Machine-learning estimates, not calculations

TiRu (111)/Cs (110) by ML-predicted r2SCAN+rVV10 → interfacial work of separation 1.06 J/m²
Li (110)/ZrTe (10-10) by ML-predicted r2SCAN+rVV10 → interfacial work of separation 1.37 J/m²
Au2O3 (010)/BP (110) by ML-predicted r2SCAN+rVV10 → interfacial work of separation 3.05 J/m²
Pbca HfO2(011) on P63/mmc CuAlO2(11-20) by ML-predicted r2SCAN+rVV10 → interfacial work of separation 1.75 J/m²
Fm-3m Rh(100) on F-43m GaP(100) by ML-predicted r2SCAN+rVV10 (remark: this method failed a lab check: work of separation) → interfacial work of separation 4.22 J/m²
Rb3AuO (110)/GaP (110) by ML-predicted r2SCAN+rVV10 → interfacial work of separation 0.46 J/m²
NbAu2 (10-10)/Os (0001) by ML-predicted r2SCAN+rVV10 → interfacial work of separation 5.36 J/m²
Cu3Au (111)/HfTe2 (0001) by ML-predicted r2SCAN+rVV10 → interfacial work of separation 0.88 J/m²
perovskite CaSnO3 (010)/Rb2HgO2 (001) by ML-predicted r2SCAN+rVV10 → interfacial work of separation 1.51 J/m²
Pnma TiB(101) on F-43m BeTe(110) by ML-predicted r2SCAN+rVV10 (remark: this method failed a lab check: work of separation) → interfacial work of separation 1.9 J/m²
AgAlS2 (103)/Cu2CdGeSe4 (103) by ML-predicted r2SCAN+rVV10 → interfacial work of separation 1.46 J/m²
Cr(110) on BaWO4(001) (scheelite structure) by ML-predicted r2SCAN+rVV10 (remark: this method failed a lab check: a work of adhesion's change between two substrates) → interfacial work of separation 1.4 J/m²